Predictions of a model fitted to DFT for real and hypothetical materials

When Cs8GeS16Zn11 [P1] is calculated with ML-r²SCANh, the heat of formation is -1.14 eV per atom.